amorphous Se65Ta31Y4 oxide by ML-DFT-HSE06 (remark: a learned potential made the glass) -> predicted electronic gap counting tail states 4.28 eV
Mg₇Cu₂O₉ (I4/mmm) by ML-r2SCAN+U -> predicted band-gap energy 0.93 eV
CuCaP₂O₈ (P2₁/m) by ML-r2SCAN+U and HSE06 -> high-frequency dielectric constant ε_∞ 4.01
TaLaO₄ (C2/c), (010) surface plane by ML-DFT-r2SCAN -> ionization potential 7.17 eV